Machine-learning estimates, not calculations

ThNi$_{2}$ (0001) [P6/mmm]/nickel (111) [Fm$\bar{3}$m] | surrogate r2SCAN+rVV10 | interface separation energy 4.36 J/m²
Cu(111) on MoB(110) (α-MoB structure) | surrogate r2SCAN+rVV10 (remark: this method has passed no lab check, and failed one on pairs that react) | work of interfacial separation per unit area 3.48 J/m²
trititanium aluminide (20$\bar{2}$1) [P6$_{3}$/mmc]/copper germanium telluride (010) [Imm2] | surrogate r2SCAN+rVV10 | interface separation energy 2.28 J/m²
manganese arsenide (10$\bar{1}$0) [P6$_{3}$/mmc]/strontium tungstate (001) [I4$_{1}$/a] | surrogate r2SCAN+rVV10 (remark: this method failed a lab check: work of separation) | interface separation energy 0.47 J/m²